Machine-learning estimates, not calculations

With ML-r²SCAN+rVV10, we obtain for cubic TbHg(100) on a MAX-phase V<sub>2</sub>GaC(0001) substrate a work of separation of 3.51 J m⁻².

With ML-r²SCAN+rVV10, we obtain for C2/m TaAs2(20-1) on Fm-3m LuN(100) (remark: this method failed a lab check: work of separation) a work of separation of 1.3 J m⁻².

With ML-r²SCAN+rVV10, we obtain for Fd-3m Bi2Ir2O7(100) on Fm-3m LuS(100) a work of separation of 3.1 J m⁻².

With ML-r²SCAN+rVV10, we obtain for F-43m VFeSb(100) on Fm-3m NaBr(100) a work of separation of 0.77 J m⁻².